Surrogate-model predictions

ML-estimated r2SCAN+rVV10 gives PbBr2 (001) [Pnma] on top of PbF2 (111) [Fm-3m] a W_sep of 0.36 J m⁻².
ML-estimated r2SCAN+rVV10 predicts that Mo (110) [Im-3m] on top of Pt2Ge3 (001) [Pnma] has a W_sep of 3.61 J m⁻².
ML-estimated r2SCAN+rVV10 gives R-3m CuRhO2(01-12) on Fd-3m ZnAl2O4(110) a W_sep of 1.44 J m⁻².
ML-estimated r2SCAN+rVV10 predicts that Na (100) [Im-3m] on top of BaSe (100) [Fm-3m] (remark: this method failed a lab check: work of separation) has a W_sep of 0.29 J m⁻².
ML-estimated r2SCAN+rVV10 predicts that Im-3m K(100) on I4/mmm TiAl3(112) has a W_sep of 0.71 J m⁻².
ML-estimated r2SCAN+rVV10 gives Lu2Si2O7 (110) [C2/m] on top of BaTiO3 (100) [P4mm] a W_sep of 1.55 J m⁻².
ML-estimated r2SCAN+rVV10 predicts that Sn (101) [I4_1/amd] on top of Ag (110) [Fm-3m] has a W_sep of 1.67 J m⁻².
ML-estimated r2SCAN+rVV10 gives HfH2 (101) [I4/mmm] on top of YSi2 (103) [I4_1/amd] a W_sep of 1.78 J m⁻².
ML-estimated r2SCAN+rVV10 predicts that TiTc (100) [Pm-3m] on top of Er (0001) [P6_3/mmc] has a W_sep of 4.14 J m⁻².
ML-estimated r2SCAN+rVV10 gives Pnnm CaCl2(110) on Cmc21 Sr2Nb2O7(010) a W_sep of 0.32 J m⁻².
ML-estimated r2SCAN+rVV10 gives ZrGe (001) [Pnma] on top of Nb5Te4 (110) [I4/m] a W_sep of 1.18 J m⁻².
ML-estimated r2SCAN+rVV10 gives Fm-3m NaF(100) on R-3m RbLaO2(10-14) a W_sep of 0.42 J m⁻².
ML-estimated r2SCAN+rVV10 gives Ni3P (110) [I-4] on top of YSi (010) [Cmcm] a W_sep of 2.67 J m⁻².
ML-estimated r2SCAN+rVV10 gives Pm-3m LuPd(110) on F-43m GaAs(100) (remark: this method failed a lab check: work of separation) a W_sep of 2.06 J m⁻².
ML-estimated r2SCAN+rVV10 gives MoP (10-10) [P-6m2] on top of YB4 (001) [P4/mbm] a W_sep of 3.15 J m⁻².
ML-estimated r2SCAN+rVV10 gives the Ni (111)/rutile-structured SiO2 (100) interface (remark: this method failed a lab check: a work of adhesion's change between two substrates) a W_sep of 0.59 J m⁻².